A fitted model's guesses for real and hypothetical materials (not calculations):

RhGe on GaAs(110) was studied in ML-r2SCAN, where its specific interface energy γ_i equals 0.95 J/m^2.